Machine-learning estimates for possibly hypothetical materials (not first-principles results):

Calculations on AgAsSe₂S (P1) with ML-r2SCAN+rVV10 yield an estimated band gap of 0.9 eV.